ML-DFT-r2SCAN predicts that CoFe2Ni9 in P4/mmm has an estimated band gap of 0.00 eV.
ML-r2SCAN+rVV10 gives AsGd3Te2 in P-3m1 a formation energy of -1.71 eV/atom.
ML-DFT-r2SCAN gives BeO3Zn2 in Cmc21 a hole mass of 1.92 m_e.
ML-r2SCAN+rVV10 gives amorphous Ti52Sr26Zr12Hf10 oxide (remark: a learned potential made the glass) a Young's modulus of 98 GPa.
ML-HSE06 on a learned potential's paths gives Sr_i diffusion in O5SSc2Sr3 in P4/mmm (ion charge: 2, path: the easiest) a migration barrier of 0.38 eV.
ML-HSE06 + spin-orbit coupling gives GaP/Al0.75Ga0.25As0.875Sb0.125 on GaP(001) (remark: this method failed a lab check) a hole barrier from the first layer into the second of -0.56 eV.
ML-DFT-r2SCAN predicts that AsOF3 (arsenic oxytrifluoride) in P212121 (remark: without LO-TO splitting) has a highest zone-center phonon of 942 cm-1.
ML-r2SCAN+rVV10 predicts that NiSb2Sc2 in P4mm has a shear modulus of 44.8 GPa.
ML-r2SCAN+rVV10 with HSE06 band edges predicts that tetragonal Hf5Te4(110) deposited on orthorhombic Cs2Se3(110) (remark: this method failed a lab check) has an electron barrier of 0.68 eV.
an ML model of a dielectric-dependent hybrid + spin-orbit coupling gives NaNbO3/PbSnO3 on KTaO3(001) (remark: this method failed a lab check) an electron barrier from the first layer into the second of 0.43 eV.
ML-r2SCAN+rVV10 gives Sb6O13 in Cm a formation energy of -1.50 eV/atom.
ML-r2SCAN+rVV10 with HSE06 band edges predicts that monolayer GaS on VTe2 (remark: this method failed a lab check) has an electron barrier of 1.23 eV.
ML-r2SCAN+rVV10 predicts that ClIKNa in P-4n2 has a bulk modulus of 16.5 GPa.
ML-DFT-r2SCAN gives the Al4GeInTi2(31-2) surface in C2/m a surface energy of 1.31 J/m2.
ML-r2SCAN+rVV10 gives NiC6H2O4N2·2H2O in P-1 an electron effective mass of 3.7 m_e.
ML-DFT-r2SCAN gives CoMn6Ni in Pm-3 a bulk modulus of 103 GPa.
ML-HSE06 + spin-orbit coupling predicts that In0.25Al0.75Sb/Al0.4375Ga0.5625As0.25Sb0.75 on InAs(001) (remark: this method failed a lab check) has an electron barrier from the first layer into the second of -0.25 eV.
ML-DFT-r2SCAN predicts that the GaNd3O6(010) surface in Cmc21 (remark: 4f levels left out) has an ionization potential of 5.73 eV.
ML-r2SCAN+rVV10 with HSE06 band edges predicts that KTaO3(110) covered by Zn(0001) has an electron barrier of -0.46 eV.
ML-DFT-r2SCAN gives a dilute Zn solute in Al in Fm-3m a heat of solution from its element of 0.18 eV.
ML-DFT-HSE06 gives Sb on Al's site in GaAlSb2 in I-42d (remark: further charges may be stable) a transition level above valence band (0/-1) of 1.42 eV.
ML-DFT-r2SCAN predicts that GeSiSn2 in I-42d has a mean linear thermal expansion at 300 K of 5.4 ppm/K.
ML-r2SCAN+rVV10 predicts that the (001) surface of C10H9IO2S in P-1 (from the bulk band edges) has an ionization potential of 5.40 eV.
ML-r2SCAN+U predicts that Ge5O18SeZn6 in I4/mmm has a bulk modulus of 132 GPa.